# Output of a DFT surrogate

With ML-DD-r²SCANH with spin-orbit coupling, we obtain for Rb3NpO4(OH)2·3H2O (space group C2/c) an estimated E_gap of 5.84 eV. Calculations on Fr2RaNb2O7 (space group C2/m) with ML-DD-r²SCANH with spin-orbit coupling yield an estimated E_gap of 4.32 eV. Calculations on MnBe2N2 (space group P-3m1) with ML-HSE06 yield an estimated E_gap of 3.29 eV. Calculations on Sr2ZnTaO6 (space group Cmmm) with ML-HSE06 yield an estimated E_gap of 0.00 eV. Calculations on GdBiO3 (space group P4_2/m) with ML-HSE06 yield an estimated E_gap of 3.35 eV. With ML-HSE06, we obtain for Li2AgNbS4 (space group P212121) an estimated E_gap of 2.80 eV. With ML-HSE06, we obtain for Ni3As (space group P42/n) an estimated E_gap of 0.00 eV. With ML-G0W0 with spin-orbit coupling, we obtain for Na3Bi2PuS6 (space group Cc) an estimated E_gap of 1.98 eV. Calculations on C8H8ClN3S (space group P-1) with ML-HSE06 yield an estimated E_gap of 3.69 eV. With ML-HSE06, we obtain for C12H12B2O4 (space group I-4) an estimated E_gap of 4.64 eV. Calculations on RbAcTa2O7 (space group P4/mmm) with ML-GW (G0W0 from r²SCAN) yield an estimated E_gap of 4.36 eV. Calculations on Si3O4 (space group Pbcn) with ML-HSE06 yield an estimated E_gap of 3.67 eV.